Estimated by a model fitted to DFT

| Crystal | Symmetry | System | Theory | Pairing energy for (As_Hf–Nb_Hf) (q = -2) from As_Hf (q = -1) + Nb_Hf (q = -1) (energy cost of separating the pair) [eV] |
|---|---|---|---|---|
| monoclinic HfO2 | P21/c | As on Hf's site next to Nb on Hf's site | ML-predicted DFT-HSE06 | 0.02 |